Machine-learning estimates, not calculations

* monoclinic ZrTe3 (001) deposited on tetragonal W2B (001): surrogate r2SCAN+rVV10 W_sep 2.45 J/m2
* cubic Fe3Al (110) deposited on monoclinic Al2O3 (100): surrogate r2SCAN+rVV10 (remark: this method failed a lab check: work of separation) W_sep 1.03 J/m2